ML-r2SCAN predicts that Pd16F7 (#217) has a zero-point energy of 32 meV per atom.

ML-r2SCAN gives Cd3Ge4H3O9F7 (#3) a zero-point energy of 94 meV per atom.

ML-r2SCAN gives Ag2Sr5O8 (#139) a zero-point energy of 50 meV per atom.

ML-r2SCAN+U+rVV10 gives CaGe3Cl8 (#166) a zero-point energy of 26 meV per atom.

ML-r2SCAN gives InNaSc (#189) a zero-point energy of 24 meV per atom.

ML-r2SCAN+rVV10 gives CaIn2S4 (calcium indium sulfide) (#125) a zero-point energy of 35 meV per atom.

ML-r2SCAN predicts that HoOBr (P4/nmm) has a zero-point energy of 43 meV per atom.

ML-r2SCAN predicts that ordered CrAs0.75P0.25 (#25) has a zero-point energy of 39 meV per atom.

ML-r2SCAN predicts that SnTiSr2Si2O10 (#12) has a zero-point energy of 78 meV per atom.

ML-r2SCAN+U gives Cu2Mn3O8 (P63mc) a zero-point energy of 74 meV per atom.

ML-r2SCAN+U+rVV10 gives GeCl2 (germanium dichloride) (#166) a zero-point energy of 25 meV per atom.

ML-r2SCAN gives Zr2AcSe2 (#25) a zero-point energy of 26 meV per atom.

ML-r2SCAN predicts that Sn3AuIr (#13) has a zero-point energy of 21 meV per atom.

ML-r2SCAN+U gives ZnCl2O6 (#45) a zero-point energy of 79 meV per atom.

ML-r2SCAN predicts that CoRuF7 (Imma) has a zero-point energy of 57 meV per atom.

ML-r2SCAN+U predicts that CuSiO3 (copper metasilicate) (#60) has a zero-point energy of 89 meV per atom.

ML-r2SCAN+rVV10 predicts that ordered Mg0.5Zn0.5Te0.5S0.5 (#160) has a zero-point energy of 34 meV per atom.

ML-r2SCAN gives double perovskite TaScCa2O6 a zero-point energy of 63 meV per atom.

ML-r2SCAN predicts that Ba4PtO6 (P312) has a zero-point energy of 45 meV per atom.

ML-r2SCAN+U gives CaV2O10P2 (#2) a zero-point energy of 89 meV per atom.

ML-r2SCAN gives RuMgS4 (#15) a zero-point energy of 47 meV per atom.

ML-r2SCAN predicts that Ag4Ni9Ga2Y6 (#164) has a zero-point energy of 26 meV per atom.

ML-r2SCAN+rVV10 predicts that C16H12FNO2S (#15) has a zero-point energy of 201 meV per atom.

ML-r2SCAN+rVV10 gives Ca4N2Te (#122) a zero-point energy of 42 meV per atom.

ML-r2SCAN predicts that CsSCN (Pbcm) has a zero-point energy of 71 meV per atom.

ML-r2SCAN+rVV10 gives MgCaCdSbAs (Cmc21) a zero-point energy of 27 meV per atom.

ML-r2SCAN gives Cu2CoLi18B12O30 (#13) a zero-point energy of 101 meV per atom.

ML-r2SCAN predicts that SrNO3Cl (#62) has a zero-point energy of 83 meV per atom.

ML-r2SCAN+U predicts that RbLi2MgRhCl7 (P3) has a zero-point energy of 34 meV per atom.

ML-r2SCAN+rVV10 gives SnTiO3 (#148) a zero-point energy of 64 meV per atom.

ML-r2SCAN+rVV10 gives ordered Mg0.5Zn0.5S0.5Se0.5 (#160) a zero-point energy of 38 meV per atom.

ML-r2SCAN gives K2Mo3O10 (potassium trimolybdate) (#15) a zero-point energy of 68 meV per atom.